Estimates from a network trained on simulations for possibly hypothetical materials (not first-principles results):

orthorhombic MgPd2Zn5 (Pbam) by ML-r²SCAN → interband ε2 (5 eV) 5.48
trigonal Ti2MnCo2Zn (P-3m1) by ML-r²SCAN → interband ε2 (5 eV) 8.35
Sn2Ta2O6F (Fd-3m) by ML-r²SCAN → interband ε2 (5 eV) 3.30
monoclinic Mg3ScAlSi3 (Pm) by ML-r²SCAN → interband ε2 (5 eV) 7.84
tetragonal BaCa5Mg4 (P4/mmm) by ML-r²SCAN → interband ε2 (5 eV) 2.15
cubic Co8Zn3Ge5 (Pm-3m) by ML-r²SCAN → interband ε2 (5 eV) 10.1
tetragonal Ba10Sr6Mg5Ag3 (P4mm) by ML-r²SCAN → interband ε2 (5 eV) 2.09
hexagonal YPd3CuB (P6/mmm) by ML-r²SCAN → interband ε2 (5 eV) 6.01
tetragonal Pd2Zr2BiSb (P4mm) by ML-r²SCAN+rVV10 → interband ε2 (5 eV) 11.1
cubic SrLaIrGa (F-43m) by ML-r²SCAN → interband ε2 (5 eV) 7.00
orthorhombic Cs3Sc7Sn7Rh7Au (Amm2) by ML-r²SCAN → interband ε2 (5 eV) 6.41
orthorhombic Au10Al2Bi (Fmmm) by ML-r²SCAN → interband ε2 (5 eV) 5.17